Task: estimate the ML-r2SCAN+U on a learned potential's paths result for O diffusing interstitially in ZrLaO3 (Pnma, No. 62) (ion charge: -2, path: the easiest).
Answer: migration barrier 0.7 eV

Task: estimate the ML-HSE06 on a learned potential's paths result for Cd vacancy hopping in ordered CdS0.125Se0.875 (P21212, No. 18) (ion charge: 2, path: the easiest).
Answer: migration barrier 0.8 eV

Q: What does ML-r2SCAN+rVV10 on a learned potential's paths give for Cu migration by the vacancy mechanism in Cu2Te (P-3m1) (path: the easiest)?
A: The migration barrier is 0.4 eV.

Q: What does ML-r2SCAN+rVV10 on a learned potential's paths give for Sr diffusing interstitially in La3SrSbSe4 (Cmc21, No. 36) (ion charge: 2, path: the easiest)?
A: The migration barrier is 1.0 eV.

Task: estimate the ML-r2SCAN on a learned potential's paths result for Al diffusing interstitially in GaAlHf5C4 (P-1, No. 2) (path: the easiest).
Answer: migration barrier 0.4 eV

Q: What does ML-HSE06 on a learned potential's paths give for Zn vacancy hopping in ordered ZnTe0.75Se0.25 (P-43m, No. 215) (ion charge: 2, path: the easiest)?
A: The migration barrier is 1.2 eV.

Q: What does ML-r2SCAN on a learned potential's paths give for Li migration by the interstitial mechanism in Li2Ho2B2TeO10 (P21/c) (charge: 1, path: the easiest)?
A: The migration barrier is 0.3 eV.

Task: estimate the ML-r2SCAN on a learned potential's paths result for Mg diffusing interstitially in MgSe (F-43m, No. 216) (ion charge: 2, path: the easiest).
Answer: migration barrier 0.9 eV

Q: What does ML-HSE06 on a learned potential's paths give for Pd vacancy hopping in Pd2RaS4 (P21/m, No. 11) (ion charge: 2, path: the easiest)?
A: The migration barrier is 1.4 eV.

Q: What does ML-r2SCAN+rVV10 on a learned potential's paths give for Mn diffusing interstitially in Mn3ReAs4 (Pm, No. 6) (path: the easiest)?
A: The migration barrier is 0.8 eV.

Q: What does ML-HSE06 on a learned potential's paths give for Ba vacancy hopping in BaSiO3 (C2/c, No. 15) (ion charge: 2, path: the easiest)?
A: The migration barrier is 1.3 eV.

Task: estimate the ML-r2SCAN on a learned potential's paths result for S diffusing interstitially in ordered RuSe0.5S1.5 (P21, No. 4) (path: the easiest).
Answer: migration barrier 0.8 eV

Q: What does ML-r2SCAN on a learned potential's paths give for Au vacancy hopping in InAu (Pbam, No. 55) (path: the easiest)?
A: The migration barrier is 0.7 eV.

Q: What does ML-r2SCAN on a learned potential's paths give for Ag diffusing interstitially in ZnAg2GeS4 (Pmn21, No. 31) (ion charge: 1, path: the easiest)?
A: The migration barrier is 0.2 eV.

Q: What does ML-HSE06 on a learned potential's paths give for Al diffusing interstitially in ordered Al0.875Ga0.125P (F-43m, No. 216) (ion charge: 3, path: the easiest)?
A: The migration barrier is 1.5 eV.

Task: estimate the ML-r2SCAN on a learned potential's paths result for Ir vacancy hopping in AgIr (P63/mmc, No. 194) (path: the easiest).
Answer: migration barrier 2.0 eV